Estimates for ideal, clean interfaces

Cmcm CsCuO(110) on R-3m RbTmO2(0001) by ML-r2SCAN+rVV10 -> work of separation per unit area 0.6 J m-2